amorphous Si-Mg-Y-O-N (cation ratio Si:Mg:Y = 38:36:26, N/(N+O) = 0.07) was studied in ML-HSE06 (remark: a learned potential made the glass), where its estimated band gap Eg including band-tail states equals 4.78 eV. Within ML-HSE06, amorphous Al76Si24 oxide (remark: a learned potential made the glass) is found to have an estimated band gap Eg including band-tail states of 5.44 eV. Within ML-HSE06, amorphous Ge–Sb–Te–Se (15 at.% Ge, 22 at.% Sb, 42 at.% Te and 21 at.% Se) (remark: a learned potential made the glass) is found to have an estimated bandgap without tail states of 1.46 eV. amorphous LaAlSiTaOx (La:Al:Si:Ta = 47:26:21:6) was studied in ML-HSE06 (remark: a learned potential made the glass), where its estimated band gap Eg including band-tail states equals 5.47 eV. amorphous Si–Sb–Te (36 at.% Si, 11 at.% Sb and 53 at.% Te) was studied in ML-r2SCAN+D3 (remark: a learned potential made the glass), where its estimated bandgap without tail states equals 1.30 eV. Within ML-r2SCAN+D3, amorphous In–Ga–Ge–Si–Se (14 at.% In, 12 at.% Ga, 16 at.% Ge, 10 at.% Si and 48 at.% Se) (remark: a learned potential made the glass) is found to have an estimated bandgap without tail states of 1.65 eV. Within ML-HSE06, amorphous Si–As–Sb–Te–Se (22 at.% Si, 19 at.% As, 21 at.% Sb, 10 at.% Te and 28 at.% Se) (remark: a learned potential made the glass) is found to have an estimated bandgap without tail states of 1.70 eV. Within ML-HSE06, amorphous Sb–Te (29 at.% Sb and 71 at.% Te) (remark: a learned potential made the glass) is found to have an estimated bandgap without tail states of 1.10 eV.